Predictions of a model fitted to DFT for materials that may not exist (not first-principles results)

| Crystal | Symmetry | Case | Method | WF [eV] |
|---|---|---|---|---|
| PdZn<sub>4</sub> | I4/m | (121) face | ML-r²SCAN | 4.65 |
| TiPdP | P63/mmc | (0001) surface | ML-r²SCAN | 3.49 |
| KY<sub>4</sub>Ge<sub>5</sub> | Cmcm | (023) face | ML-PBEsol | 2.84 |
| PtCu<sub>24</sub>Al<sub>7</sub> | Imm2 | (312) face | ML-r²SCAN | 4.71 |
| PdZnInGa | I4mm | (103) face | ML-r²SCAN | 4.27 |
| LiCa<sub>2</sub>Al<sub>4</sub>TcW<sub>4</sub> | Fmmm | (111) face | ML-r²SCAN | 3.39 |
| LiNb<sub>2</sub>In<sub>2</sub>TcPd | P-3m1 | (0001) face | ML-r²SCAN | 3.32 |
| Mg<sub>3</sub>Ga<sub>2</sub>Al<sub>2</sub> | Immm | (001) face | ML-r²SCAN | 3.77 |